Neural-network predictions for known or invented materials (not calculations)

When In-site Dy in In2 Te3 (Cc) (in the growth environment that most promotes this defect) is calculated with ML-r2SCAN+rVV10 with HSE06 band edges (remark: further charges may be stable), the ΔE_f(q = -1) with the Fermi energy at the VBM is 2.81 eV.
When Fe5Zn2Si (R-3m) is calculated with ML-GGA-PBEsol, the absolute spin polarisation at the Fermi level is 12.2 %.
We ran ML-r2SCAN meta-GGA on Al1 Hf1 Os2 (Fm-3m) and found that its ρ is 15.8 g cm⁻³.
When Au1 Ru1 Zr1 (C2/m) is calculated with ML-r2SCAN meta-GGA, the −ε_1/ε_2 at 633 nm is 0.00.
We ran ML-r2SCAN meta-GGA on C1 N2 Nb6 (P-31m) and found that its visible light transmittance of a 10 nm film is 18.6 %.
When the (101) surface of K5AmMo4O16 (P2/m) (from the bulk band edges) is calculated with ML-r2SCAN meta-GGA, the electron affinity is 3.66 eV.
We ran ML-r2SCAN meta-GGA on Ba7 F30 S1 Y6 (R-3) and found that its energy separation ΔE to the next valence band is 0.001 eV.
We ran ML-r2SCAN shifted to the HSE06 gap on C1 Ca16 O48 Sn15 (P-1) and found that its direct-transition absorption onset at α = 1 × 10⁴ cm⁻¹ is 4.24 eV.
We ran ML-r2SCAN meta-GGA on BaCa2SrPd (P4/mmm) and found that its lowest of the three principal unscreened plasma energies is 2.73 eV.
We ran ML-r2SCAN meta-GGA on Pd2Al2Ag3 (Cmmm) and found that its ρ × λ (best axis) is 10.1 ×10⁻¹⁶ Ω m².
We ran ML-r2SCAN meta-GGA on LaTiSbO6 (C2/c) and found that its Debye temperature Θ_D based on the mean phonon frequency ⟨ω⟩ is 700 K.
We ran ML-r2SCAN meta-GGA on Ga1 In1 N8 Ti10 (Immm) and found that its density of states at the Fermi energy is 0.484 per eV per atom.
When Ag12 Cu1 Sn3 Sr4 Zn1 (P4/mmm) is calculated with ML-r2SCAN meta-GGA, the ω_p,min is 3.34 eV.
We ran ML-r2SCAN meta-GGA on Cr1 Mn2 Ru1 (Fm-3m) and found that its imaginary part of the dielectric constant due to interband transitions at 1 eV is 29.7.
When Ti4GaFe6Ir (P-3m1) is calculated with ML-r2SCAN meta-GGA, the bulk/shear modulus ratio is 1.91.
We ran ML-r2SCAN meta-GGA on C2 Nb1 Sc3 Zn3 (P4mm) and found that its vibrational Helmholtz energy A_vib at 100 K is 45.4 meV atom⁻¹.